# Output of a DFT surrogate for known or invented materials

Calculations on CuZn$_2$TeO$_6$ (space group P2$_1$/c) with ML-r2SCAN yield a shear modulus G of 57 GPa. With ML-r²SCAN+rVV10, we obtain for Cs2SiSe2S (space group C2/m) a shear modulus G of 6.0 GPa. With ML-r2SCAN, we obtain for La$_4$Ir$_2$CoAu (space group R$\bar{3}$m) a shear modulus G of 23.7 GPa. With ML-r2SCAN, we obtain for Y$_9$Bi$_2$Te$_2$PtSe$_3$ (space group R$\bar{3}$m) a shear modulus G of 36.3 GPa.